Estimates for ideal, clean interfaces

| formula | method | remark | work of separation [J/m²] |
|---|---|---|---|
| cubic HfMo₂(110) on a cubic Mo(110) substrate | ML-estimated r2SCAN+rVV10 | - | 5.12 |
| cubic Pd(100) on a cubic GeTe(100) substrate | ML-estimated r2SCAN+rVV10 | this method failed a lab check: work of separation | 2.85 |
| tetragonal CuAu(001) on a rhombohedral MoB₂(101̄4) substrate | ML-estimated r2SCAN+rVV10 | - | 3.41 |
| Fe(110)/Ti-terminated Ti₂AlN(0001) (211 MAX structure) interface | ML-estimated r2SCAN+rVV10 | this method has passed no lab check, and failed one on pairs that react | 5.2 |
| Mo(110) on ZrO2(001) (baddeleyite structure) | ML-estimated r2SCAN+rVV10 | this method failed a lab check: a work of adhesion's change between two substrates | 2.23 |
| orthorhombic TiB(101) on a cubic NaCl(100) substrate | ML-estimated r2SCAN+rVV10 | this method failed a lab check: work of separation | 0.91 |
| cubic TbMg(100) on a monoclinic Hf₂Te(001) substrate | ML-estimated r2SCAN+rVV10 | - | 1.88 |
| hexagonal Ru(0001) on an orthorhombic Sr₃SiO(100) substrate | ML-estimated r2SCAN+rVV10 | this method failed a lab check: work of separation | 2.04 |
| cubic PtIn₂(111) on a cubic SrHg(110) substrate | ML-estimated r2SCAN+rVV10 | - | 1.54 |
| hexagonal Hf₃Al₃C₅(0001) on a cubic InAs(111)A substrate | ML-estimated r2SCAN+rVV10 | this method failed a lab check: work of separation | 1.78 |
| Fm-3m Ni(111) on I41/amd ThCl4(101) | ML-estimated r2SCAN+rVV10 | this method failed a lab check: work of separation | 0.75 |
| Pna21 BiInO3(100) on R-3m Ba3As2O8(01-12) | ML-estimated r2SCAN+rVV10 | - | 0.78 |